Estimates, from a fitted model

Each compound, then its ML-estimated elastic constant C11 [GPa]
Nb0.9975B0.0025 is 248
Si0.9975B0.0025 is 157
Ni0.73Cu0.27 is 243
Ta0.8Mo0.2 (Im-3m, cubic) is 300
Ca3KRuO6 is 176
Zn0.7Ti0.3B1.97 is 451
SPd5 is 212
Rb3TeF is 39.6
Na0.98K0.02Br is 40.8
LuRh2B2C is 297
PrO4 is 128
Fe0.6V0.4 is 242
NiO2 is 305
Nb0.57Mo0.43 (Im-3m, cubic) is 351
Rb3HCl4 is 30.8
Ce0.31Si0.69 is 149
K2HgF4 is 69
BePt is 328
BaRbF3 is 71
Ni0.98Cu0.02 (Im-3m, cubic) is 255
Gd0.7Nb0.3 is 85
Ar0.6S0.4 (Fm-3m, cubic) is 18.6
ordered K0.5Cs0.5Br is 33.4
TbP0.04V0.96O4 (I4_1/amd, tetragonal) is 239